Machine-learning estimates, not calculations

Within estimated r2SCAN, S migration by the interstitial mechanism in ZrO2 (P21/c) (monoclinic, charge 0) is found to have a migration barrier of 1.8 eV. Within ML-HSE06, migration of the In_Si–V_Si pair in carborundum (#216) (3C, q = 0) is found to have a migration barrier of 6.41 eV. Within ML-predicted r2SCAN, Mo hopping between interstitial positions in zinc(II) sulfide (#216) (zinc-blende, q = +4) is found to have a migration barrier of 1.44 eV. Within ML-estimated HSE06, S hopping between interstitial positions in yttrium(III) fluoride (#62) (orthorhombic, q = +2) is found to have a migration barrier of 1.3 eV. Se migration by the vacancy mechanism in LiTaO3 (R3c) (rhombohedral, on O's site, paired with a vacancy of O, charge +2) was studied in estimated r2SCAN, where its migration barrier equals 2.37 eV. W hopping between interstitial positions in indium sesquioxide (#206) (bixbyite, q = +2) was studied in ML-estimated r2SCAN, where its migration barrier equals 1.89 eV. Nb hopping between interstitial positions in yttrium oxide fluoride (#166) (rhombohedral, q = +1) was studied in surrogate r2SCAN, where its migration barrier equals 1.97 eV. Within ML-estimated HSE06, Ta migration by the interstitial mechanism in TiO2 (I41/amd) (anatase, charge +5) is found to have a migration barrier of 2.39 eV. Within estimated HSE06, Ge hopping between interstitial positions in boron monoarsenide (#216) (zinc-blende, q = +4) is found to have a migration barrier of 2.78 eV. S hopping between interstitial positions in Ge1 Si1 (#216) (ordered zinc-blende, q = +2) was studied in ML-predicted r2SCAN, where its migration barrier equals 1.36 eV. Fe hopping between interstitial positions in lanthanum aluminum oxide (#167) (rhombohedral, q = +3) was studied in ML-predicted r2SCAN, where its migration barrier equals 2.14 eV. Within ML-predicted r2SCAN, La migration by the vacancy mechanism in BeO (P63mc) (wurtzite, on Be's site, paired with a vacancy of Be, charge -1) is found to have a migration barrier of 2.74 eV. Within estimated HSE06, Re hopping between interstitial positions in gallium(III) antimonide (q = +2) is found to have a migration barrier of 1.04 eV. Within ML-predicted HSE06, C migration by the interstitial mechanism in HfO2 (Pca21) (polar orthorhombic, charge +2) is found to have a migration barrier of 1.2 eV. Sn hopping between interstitial positions in aluminium oxide (#12) (θ-phase, q = +2) was studied in ML-predicted r2SCAN, where its migration barrier equals 1.23 eV.